Machine-learning estimates, not calculations

## C-type Y2O3, Cd_Y-Ge_Y pair
ML-estimated HSE06 results
binding energy (positive if they attract) (between neutral defects): 3.88 eV